About these data: all values are estimated by a machine-learned model of the named method and are neither calculated nor measured. Some random noise has been added.

Entry for the H_As–Vac_Al pair in zinc-blende aluminium arsenide: surrogate hybrid DFT (HSE06) binding energy of the complex (neutral defects, energy released on pairing) = 2.0 eV.
Checked the surrogate hybrid DFT (HSE06) binding energy E$_{b}$ for neutral defects (positive if bound) for the manganese-tungsten pair (Mn$_{\mathrm{i}}$–W$_{\mathrm{i}}$) in alpha-Al$_{2}$O$_{3}$ (R$\bar{3}$c, no. 167) and got 0.2 eV.
If you need the binding energy for neutral pair from neutral constituents (positive = bound) for a S–Ni defect pair (S<sub>O</sub>–Ni<sub>i</sub>) in bixbyite In<sub>2</sub>O<sub>3</sub> (Ia-3, cubic), surrogate hybrid DFT (HSE06) gives 0.5 eV.
When Cl on O's site next to W on Sc's site in cubic Sc2O3 (Ia-3) is treated with surrogate hybrid DFT (HSE06), the complex binding energy for neutral defects (energy cost of separating the pair) is 0.7 eV.
Using surrogate hybrid DFT (HSE06), we find that the binding energy for neutral pair from neutral constituents (> 0 is attractive) for the complex formed by a Ti atom occupying an Al lattice site and an O self-interstitial in rhombohedral AlLaO3 is 3.1 eV.
The pair binding energy (energy of the isolated neutral defects minus that of the neutral pair) for an extra zirconium atom on the monolayer and copper occupying one W site on neighbouring sites in 1L WS₂, according to surrogate hybrid DFT (HSE06), is about 5.9 eV.
Entry for P on O's site next to interstitial Ti in MgO (Fm-3m): surrogate hybrid DFT (HSE06) pair binding energy (energy cost of separating the pair) for neutral pair from neutral constituents = about 6.3 eV.
The pairing energy (isolated defects minus complex) for neutral defects that surrogate hybrid DFT (HSE06) assigns to the palladium-rhenium pair (Pd<sub>i</sub>–Re<sub>C</sub>) in C (Fd-3m) is about 4.9 eV.
The pair binding energy (isolated defects minus complex) for neutral pair from neutral constituents for a defect pair of F incorporated on the O sublattice and interstitial Cl in rutile germanium dioxide, according to surrogate hybrid DFT (HSE06), is 2.48 eV.
For a Si dopant on a Ga site adjacent to a Sb dopant on a N site in GaN (gallium(III) nitride), we find the surrogate hybrid DFT (HSE06) binding energy Eb (positive = bound) for neutral pair from neutral constituents to be 0.1 eV.
According to surrogate hybrid DFT (HSE06), the complex binding energy for neutral pair from neutral constituents (energy cost of separating the pair) for a substitutional tantalum impurity at the silicon site adjacent to a substitutional boron impurity at the silicon site in 3C-carborundum (F-43m, no. 216) equals 2.1 eV.
The value we adopt for the surrogate hybrid DFT (HSE06) complex binding energy (neutral pair from neutral constituents, positive = bound) of the Zn–Mo complex (Zn_i–Mo_Cd) in zinc blende cadmium telluride is 1.1 eV.
For the binding energy (positive if they attract) (between neutral defects) for Cd on Si's site next to interstitial Hf in 4H-SiC (P63mc), the surrogate hybrid DFT (HSE06) value is about 4.5 eV.
For the binding energy (positive if they attract) (between neutral defects) of the Se-Sb pair (Se(O)–Sb(Zr)) in HfZrO4 (Pc, ordered mixed crystal), surrogate hybrid DFT (HSE06) yields 0.54 eV.
For the Sc_Sn-Va_Sn complex in cassiterite (tin dioxide), the E_b for neutral pair from neutral constituents (positive means attraction) at the surrogate hybrid DFT (HSE06) level of theory is -0.64 eV.
